{"formula": "WFe2Pt3", "sg": "P4/mmm", "xc": "ML-r2SCAN", "resistivity times mean free path [×10⁻¹⁶ Ω m²]": 11.4}
{"formula": "Li₁₄H₈CuF₄N₄O₄", "sg": "P1, triclinic", "xc": "ML-r²SCAN+rVV10 and HSE06", "total infrared intensity [km/mol]": 13080}